Output of a DFT surrogate for known or invented materials:

According to ML-r²SCAN+rVV10 with HSE06 band edges, ErAuSn (100)/SrHfO₃ (001) (remark: 4f levels left out) has a valence offset (film less substrate) of 4.55 eV. At the ML-r²SCAN+rVV10 with HSE06 band edges level, AuBr (001)/orthorhombic BaTiO₃ (100) shows a valence offset (film less substrate) of 1.10 eV. According to ML-r²SCAN+rVV10 with HSE06 band edges, Ba₂SnO₄ (001)/SrCaSn (001), lattice match 3 has a valence offset (film less substrate) of -3.95 eV. According to ML-r²SCAN+rVV10 with HSE06 band edges, CuAlS₂ (101)/Ge (100) has a valence offset (film less substrate) of -1.45 eV. At the ML-r²SCAN+rVV10 with HSE06 band edges level, MgTe (101̄0)/SrBi₂Ta₂O₉ (100) shows a valence offset (film less substrate) of 2.37 eV. According to ML-r²SCAN+rVV10 with HSE06 band edges, F-43m AlP(110) on Cmcm La3TaO7(001), fit 2 has a valence offset (film less substrate) of 2.35 eV. At the ML-r²SCAN+rVV10 with HSE06 band edges level, Fm-3m CsF(110) on P212121 BaSiO3(001) shows a valence offset (film less substrate) of -1.17 eV. According to ML-r²SCAN+rVV10 with HSE06 band edges, Pm-3m LaAlO3(110) on Pn-3m Ag2S(100) has a valence offset (film less substrate) of -1.43 eV. At the ML-r²SCAN+rVV10 with HSE06 band edges level, Li₂PdO₂ (011)/SrGeTeO₆ (0001) shows a valence offset (film less substrate) of 2.70 eV. According to ML-r²SCAN+rVV10 with HSE06 band edges, Si (110)/ZnSiN₂ (100) has a valence offset (film less substrate) of 2.27 eV. At the ML-r²SCAN+rVV10 with HSE06 band edges level, NaAlF₄ (010)/KBrO₃ (112̄0) shows a valence offset (film less substrate) of -2.57 eV. At the ML-r²SCAN+rVV10 with HSE06 band edges level, PdS₂ (001)/orthorhombic BaTiO₃ (100) shows a valence offset (film less substrate) of 1.64 eV. According to ML-r²SCAN+rVV10 with HSE06 band edges, Sr₂TiO₄ (001)/BaO (100), lattice match 2 has a valence offset (film less substrate) of -0.57 eV. According to ML-r²SCAN+rVV10 with HSE06 band edges, SrTiO₃ (110)/hexagonal BN (0001) has a valence offset (film less substrate) of -0.76 eV. At the ML-r²SCAN+rVV10 with HSE06 band edges level, I41/amd ThCl4(001) on P63/mmc MoTe2(0001) shows a valence offset (film less substrate) of -2.98 eV. At the ML-r²SCAN+rVV10 with HSE06 band edges level, GaP (110)/ZnGa₂O₄ (110) shows a valence offset (film less substrate) of 2.82 eV. According to ML-r²SCAN+rVV10 with HSE06 band edges, hexagonal BN (0001)/ZnSnP₂ (101) has a valence offset (film less substrate) of -1.53 eV. According to ML-r²SCAN+rVV10 with HSE06 band edges, P4/nmm PrOI(001) on Pm-3m BaSnO3(100) (remark: 4f levels left out) has a valence offset (film less substrate) of -0.62 eV. At the ML-r²SCAN+rVV10 with HSE06 band edges level, P-3m1 CaZn2As2(0001) on Pm-3m CsCl(110) shows a valence offset (film less substrate) of 3.56 eV. At the ML-r²SCAN+rVV10 with HSE06 band edges level, monoclinic HfO₂ (111̄)/Ag₂ZnSiS₄ (010) shows a valence offset (film less substrate) of -1.79 eV. At the ML-r²SCAN+rVV10 with HSE06 band edges level, CdSnP₂ (110)/CaF₂ (110) shows a valence offset (film less substrate) of 5.11 eV. According to ML-r²SCAN+rVV10 with HSE06 band edges, P63/mmc SrAgP(0001) on Fd-3m Si(100), fit 4 has a valence offset (film less substrate) of 0.54 eV. At the ML-r²SCAN+rVV10 with HSE06 band edges level, CrN (100)/ScPtSb (110) shows a valence offset (film less substrate) of -1.28 eV. According to ML-r²SCAN+rVV10 with HSE06 band edges, Si₂N₂O (110)/SrTiO₃ (110) has a valence offset (film less substrate) of 0.86 eV.